hafnium telluride Hf3Te4 (I-43m, No. 217), (100) surface plane by ML-r2SCAN => DFT-r2SCAN OH adsorption energy -2.11 eV
strontium hafnium titanium oxide SrHfTi4O11 (Amm2, No. 38), (010) surface plane by an ML model of the study of adsorption in HSE06+D4 (starting from r²SCAN's structures) => OH adsorption energy (HSE06+D4) 1.33 eV